compound, method, remark, eWF [eV]
"interface between Co3Rh and HfO2, with 4.5 O/nm² at the interface", ML-DFT-r2SCAN, a learned potential made the glass; this method failed a lab check, 5.1
"interface between crystalline NbRe and ZrO2, with 4.5 O/nm² at the interface", ML-DFT-r2SCAN, a learned potential made the glass; this method failed a lab check, 4.0
interface between CdTa and Al2O3, ML-DFT-r2SCAN, a learned potential made the glass; this method failed a lab check, 3.8
interface between largely disordered Ru3Ti and HfO2, ML-DFT-r2SCAN, a learned potential made the glass; this method failed a lab check, 4.2
interface between crystalline Mo3Pd and ZrO2, ML-DFT-r2SCAN, a learned potential made the glass; this method failed a lab check, 4.1
interface between crystalline MoIrN2 and Al2O3, ML-DFT-r2SCAN, a learned potential made the glass; this method failed a lab check, 4.5
interface between largely disordered RhMo and HfO2, ML-DFT-r2SCAN, a learned potential made the glass; this method failed a lab check, 4.3
AlZr on amorphous Al2O3 with 7 O/nm² between them, ML-DFT-r2SCAN, a learned potential made the glass; this method failed a lab check, 3.6
"interface between largely disordered Y3Mo and HfO2, with 4.5 O/nm² at the interface", ML-DFT-r2SCAN, a learned potential made the glass; this method failed a lab check, 3.4
"interface between crystalline MoAlC2 and Al2O3, with 2 O/nm² at the interface", ML-DFT-r2SCAN, a learned potential made the glass; this method failed a lab check, 3.8
interface between Ag3Zn and ZrO2, ML-DFT-r2SCAN, a learned potential made the glass; this method failed a lab check, 4.0
interface between InTc and ZrO2, ML-DFT-r2SCAN, a learned potential made the glass; this method failed a lab check, 4.0
crystalline Ti3Mo on amorphous HfO2, ML-DFT-r2SCAN, a learned potential made the glass; this method failed a lab check, 3.6
"interface between largely disordered Al3Cu and ZrO2, with 4.5 O/nm² at the interface", ML-DFT-r2SCAN, a learned potential made the glass; this method failed a lab check, 3.5
crystalline W3MoC4 on amorphous HfO2, ML-DFT-r2SCAN, a learned potential made the glass; this method failed a lab check, 4.2
largely disordered PbZn on amorphous ZrO2, ML-DFT-r2SCAN, a learned potential made the glass; this method failed a lab check, 4.0
interface between crystalline Hf3ZrN4 and ZrO2, ML-DFT-r2SCAN, a learned potential made the glass; this method failed a lab check, 3.5
interface between Sc3Ru and HfO2, ML-DFT-r2SCAN, a learned potential made the glass; this method failed a lab check, 3.3
largely disordered Zr3Pt on amorphous ZrO2 with 4.5 O/nm² between them, ML-DFT-r2SCAN, a learned potential made the glass; this method failed a lab check, 3.6
"interface between crystalline TaW and ZrO2, with 7 O/nm² at the interface", ML-DFT-r2SCAN, a learned potential made the glass; this method failed a lab check, 4.0
interface between Zr3Sb and HfO2, ML-DFT-r2SCAN, a learned potential made the glass; this method failed a lab check, 3.5
interface between Ru3Fe and SiO2, ML-DFT-r2SCAN, a learned potential made the glass; this method failed a lab check, 4.5
"interface between Ta3Ru and ZrO2, with 2 O/nm² at the interface", ML-DFT-r2SCAN, a learned potential made the glass; this method failed a lab check, 3.9
BaSb on amorphous Al2O3, ML-DFT-r2SCAN, a learned potential made the glass; this method failed a lab check, 3.4
crystalline Mn3YC4 on amorphous Al2O3 with 7 O/nm² between them, ML-DFT-r2SCAN, a learned potential made the glass; this method failed a lab check, 4.3
interface between Rh3Mg and ZrO2, ML-DFT-r2SCAN, a learned potential made the glass; this method failed a lab check, 4.2
GaZr on amorphous SiO2, ML-DFT-r2SCAN, a learned potential made the glass; this method failed a lab check, 4.0
largely disordered Tc3Sr on amorphous ZrO2, ML-DFT-r2SCAN, a learned potential made the glass; this method failed a lab check, 3.5
MgV on amorphous ZrO2 with 7 O/nm² between them, ML-DFT-r2SCAN, a learned potential made the glass; this method failed a lab check, 3.5
interface between RuNi and ZrO2, ML-DFT-r2SCAN, a learned potential made the glass; this method failed a lab check, 4.5
"interface between Al3Au and HfO2, with 2 O/nm² at the interface", ML-DFT-r2SCAN, a learned potential made the glass; this method failed a lab check, 3.5
largely disordered HfY on amorphous ZrO2, ML-DFT-r2SCAN, a learned potential made the glass; this method failed a lab check, 3.5